Rough figures, taken from calculations and perturbed at random

| compound | space group | case | method | remark | result |
|---|---|---|---|---|---|
| baddeleyite (zirconia) | - | N_O-C_O associate | approximate HSE06 | a level of C_O–N_O may be missing | binding energy (positive if they attract) (C_O(+2) + N_O(-1) → C_O–N_O(+1)) 2.64 eV |
| bulk 2H-tungsten disulfide | P6₃/mmc | diffusion of interstitial Mo, q=0 | approximate r2SCAN | r2SCAN's barrier changed by -0.24 eV from the smaller supercell to the larger, so it may not be converged in the cell's size; In r2SCAN, at the lowest form or the saddle, the supercell's whole layers have slid past each other by 0.3 Å, which one atom in a real crystal can't cause, so the real barrier may differ | migration barrier (within the (0 0 1) plane) 0.56 eV |
| alpha-quartz silica | P3₂21 | Ga_Si-C_Si associate | approximate HSE06 | the host may rearrange around C_Si–Ga_Si(+1) | binding energy (positive if they attract) (Fermi level at the valence band's top) 0.75 eV |
| MgO (magnesium oxide) | Fm3̄m | Ti_Mg-B_Mg associate | approximate HSE06 | B_Mg–Ti_Mg(-2) has rearranged away from the named sites; the host may rearrange around B_Mg–Ti_Mg(-2); some electrons of B_Mg–Ti_Mg(-2) may be the host's own; B_Mg–Ti_Mg can rearrange into a lower defect | transition level above valence band (-1/-2) 5.24 eV |
| hexagonal germanium dioxide | - | V_O-F_O associate | approximate HSE06 | F_O–v_O(+3) may not be converged | binding energy (positive if they attract) (F_O(+1) + v_O(+2) → F_O–v_O(+3)) -0.77 eV |
| zinc-blende boron nitride | - | Hᵢ-V_N associate | approximate HSE06 | the atom fills the vacancy; v_N–H_i can rearrange into a lower defect | transition level above valence band (+2/+1) 3.91 eV |
| monoclinic HfO2 | P21/c | Sn on Hf's site | approximate HSE06 | - | transition level above valence band (+1/0) 0.25 eV |
| 2H-aluminum nitride | - | V_N-Hf_Al associate | approximate HSE06 | - | transition level above valence band (0/-1) 4.58 eV |
| tetragonal strontium titanate | - | Sc_Ti-Al_Ti associate | approximate HSE06 | sensitive to the host's soft mode; the perfect host can distort, which the reference lacks | binding energy (positive if they attract) (Al_Ti(-1) + Sc_Ti(-1) → Al_Ti–Sc_Ti(-2)) -0.1 eV |
| alpha-Al2O3 | R-3c | O vacancy | approximate HSE06 | - | transition level above valence band (+2/+1) 3.39 eV |
| InGaZnO₄ (IGZO) | P2/m | V_Zn-Sn_Ga associate, an ordered alloy | approximate HSE06 | - | binding energy (positive if they attract) (Sn_Ga(+1) + v_Zn(-2) → Sn_Ga–v_Zn(-1)) 0.82 eV |
| 3C-SiC | F-43m | C vacancy | approximate HSE06 | - | transition level above valence band (+2/+1) 1.62 eV |
| cubic yttrium oxide | Ia3̄ | Ca_Y-Ca_Y associate | approximate HSE06 | - | binding energy (positive if they attract) (Fermi level at mid-gap) -0.35 eV |
| rutile titanium dioxide | P4₂/mnm | diffusion of interstitial Ar, q=0 | approximate HSE06 | In r2SCAN a form with the displaced host atom further from the guest, or the host further rearranged, lies up to 0.3 eV below the lowest compact form | migration barrier (along [0 0 1]) 1.01 eV |
| 2H-tungsten diselenide | - | P_Se-N_Se associate | approximate HSE06 | N_Se–P_Se(-2) has its parts in two layers | transition level above valence band (-1/-2) 0.38 eV |
| wurtzite gallium nitride | - | Nᵢ-C_Ga associate | approximate HSE06 | - | transition level above valence band (+2/+1) 1.77 eV |
| alpha-calcium fluoride | - | V_F-Y_Ca associate | approximate HSE06 | at or just beyond a band edge in HSE06 | transition level above valence band (-1/-2) 9.79 eV |
| zinc-blende Si₀.₅Ge₀.₅ | - | V_Ge-Sn_Ge associate, an ordered alloy | approximate HSE06 | Sn_Ge–v_Ge(0) can rearrange into a lower defect; Sn_Ge(0) can rearrange into a lower defect; v_Ge(0) can rearrange into a lower defect | binding energy (positive if they attract) (Sn_Ge(0) + v_Ge(0) → Sn_Ge–v_Ge(0)) 0.46 eV |
| c-silicon | - | Ga_Si-C_Si associate | approximate HSE06 | - | binding energy (positive if they attract) (Fermi level at the conduction band's bottom) 0.36 eV |
| ordered Hf₀.₅Zr₀.₅O₂ | Pc | V_O-W_Hf associate, an ordered alloy | approximate HSE06 | - | transition level above valence band (+4/+3) 3.2 eV |
| wurtzite zinc oxide | - | Liᵢ-Ag_Zn associate | approximate HSE06 | - | binding energy (positive if they attract) (between neutral defects) 2.04 eV |
| β-gallium oxide | C2/m | Zr_Ga-S_O associate | approximate HSE06 | - | transition level above valence band (+3/+1) 1.18 eV |
| HfSiO4 | I41/amd | Ti on Hf's site next to Y on Hf's site | approximate HSE06 | - | binding energy (positive if they attract) (Ti_Hf(0) + Y_Hf(-1) → Ti_Hf–Y_Hf(-1)) -0.12 eV |
| zinc-blende ZnSe | F-43m | In on Zn's site next to interstitial H | approximate HSE06 | - | binding energy (positive if they attract) (between neutral defects) 1.27 eV |